Estimates from a network trained on simulations (not calculations):

When AlIr12O3 (P4/mmm) is calculated with ML-r²SCAN, the ΔHf is -0.2 eV atom⁻¹.

When orthorhombic Ag5 Au1 Pd6 (Cmmm, no. 65) is calculated with ML-r²SCAN, the ΔHf is -0.1 eV atom⁻¹.